| Crystal | Method | Conduction band step from CdSe to MgO [eV] |
|---|---|---|
| Fm-3m MgO(100) on F-43m CdSe(110) | ML-r2SCAN+rVV10 with HSE06 band edges | 4.5 |